Output of a DFT surrogate for real and hypothetical materials:

Mg₅VIr₃Rh₁₅ in #187, (0001) slab; ML-r²SCAN; surface energy γ: 1.83 J/m²
Pd₂SnO₆ in #12; ML-r2SCAN+rVV10; bulk elastic modulus: 83 GPa
a-Ga₀.₂₁Se₀.₇₉; an ML model of a learned potential; density (d): 4.36 g/cc
ErNiSb(100) on SrSn₂O₄(0001) [P6₃22]; ML-r2SCAN+rVV10 with HSE06 band edges (remark: 4f levels left out); band offset VBM(film) − VBM(substrate): 2.23 eV